Rough figures, taken from calculations and perturbed at random.

Approximate r²SCAN predicts the migration barrier (along [0 0 1]) for indium interstitial migration in rutile GeO2 (P42/mnm, #136, +3 charge state) (remark: In r2SCAN a form with the displaced host atom further from the guest, or the host further rearranged, lies up to 0.5 eV below the lowest compact form) to be about 1.24 eV.
Q: What is the approximate r²SCAN+rVV10 with HSE06 band edges conduction offset (film less substrate) for the MgO(100)/BaSnO3(100) heterojunction? A: 3.87 eV.
[approximate HSE06] The migration barrier (along [1 0 0]) for Ti migration by the interstitial mechanism in HfZrO4 (Pc, ordered ferroelectric, charge +4) (remark: The lowest form's or the saddle's largest moves, in the smaller cell and then in HSE06, add up to over 0.8 Å, so HSE06's value is less sure) is about 3.09 eV.
As for hydrogen interstitial migration in rock salt TiN (Fm-3m, #225), the migration barrier (in all three dimensions) with approximate r²SCAN comes out at about 0.52 eV.
Here the segregation energy at the deepest site for Re in Rh at 500 K is given by approximate r²SCAN as about 0.00 eV.
As for interfacial Be occupying Al or Ga lattice sites in the Al0.5Ga0.5As/GaAs(001) heterostructure (1.56·10¹⁴ at./cm²), the energy relative to the main interface site (in place of Ga, in the first atomic layer of Al0.5Ga0.5As) with approximate r²SCAN comes out at about 0.2 eV.
When interfacial Si occupying Al or In lattice sites in the In0.5Al0.5As/InP(001) heterostructure (1.43·10¹⁴ at./cm²) is treated with approximate r²SCAN, the segregation energy (from the interior of In0.5Al0.5As) is -0.28 eV.
This section concerns the InSe(0001) [P-6m2]/ScVO4(100) heterojunction, whose conduction offset (film less substrate) in approximate r²SCAN+rVV10 with HSE06 band edges is about 0.09 eV.
What does approximate HSE06 give for the binding energy (positive if they attract) (Mg_Ga(-1) + S_P(+1) → Mg_Ga–S_P(0)) of the magnesium-sulfur pair (Mg(Ga)–S(P)) in zinc blende GaP (F-43m, #216)? 0.59 eV.
